Approximate values from a learned model (not calculations)

Within ML-r2SCAN+rVV10, Sr2CaGa6F24 (space group Pba2) is found to have an effective mass of a hole (m*<sub>h</sub>) of 24.3 mₑ.
Within ML-r2SCAN meta-GGA, Bi<sub>2</sub>Si<sub>4</sub>O<sub>11</sub> (space group No. 13) is found to have an effective mass of a hole (m*<sub>h</sub>) of 3.3 mₑ.
the cesium iron sulfide Cs<sub>2</sub>FeS<sub>2</sub> (space group No. 72) was studied in ML-r2SCAN+rVV10, where its effective mass of a hole (m*<sub>h</sub>) equals 12.7 mₑ.
C<sub>16</sub>H<sub>16</sub>O<sub>4</sub>Te (space group No. 2) was studied in ML-r2SCAN+rVV10, where its effective mass of a hole (m*<sub>h</sub>) equals 6.8 mₑ.
Within ML-r2SCAN meta-GGA, ordered Cs<sub>2</sub>K<sub>0.5</sub>Li<sub>0.5</sub>GaF<sub>6</sub> (space group No. 166) is found to have an effective mass of a hole (m*<sub>h</sub>) of 21.3 mₑ.
AgCaF5 (space group Immm) was studied in ML-r2SCAN meta-GGA, where its effective mass of a hole (m*<sub>h</sub>) equals 2.17 mₑ.
Within ML-r2SCAN+rVV10, C<sub>8</sub>H<sub>6</sub>ClNO<sub>2</sub> (space group No. 19) is found to have an effective mass of a hole (m*<sub>h</sub>) of 8.4 mₑ.
Within ML-r2SCAN+rVV10, the strontium selenide SrSe<sub>2</sub> (space group No. 12) is found to have an effective mass of a hole (m*<sub>h</sub>) of 0.73 mₑ.
the potassium actinium bismuth sulfide K<sub>3</sub>AcBi<sub>2</sub>S<sub>6</sub> (space group No. 11) was studied in ML-r2SCAN+rVV10, where its effective mass of a hole (m*<sub>h</sub>) equals 1.56 mₑ.
RbK2PdF5 (space group P4/mbm) was studied in ML-r2SCAN meta-GGA, where its effective mass of a hole (m*<sub>h</sub>) equals 36 mₑ.
SbScO<sub>4</sub> (space group No. 141) was studied in ML-r2SCAN meta-GGA, where its effective mass of a hole (m*<sub>h</sub>) equals 2.73 mₑ.
Within ML-r2SCAN meta-GGA, LiSi<sub>6</sub>C<sub>6</sub> (space group No. 156) is found to have an effective mass of a hole (m*<sub>h</sub>) of 1.12 mₑ.